Learned estimates of DFT results for known or invented materials.

ML-r2SCAN+rVV10 with HSE06 band edges run on Os(0001) bonded to NaCl(110) finished: electron Schottky barrier = 2.84 eV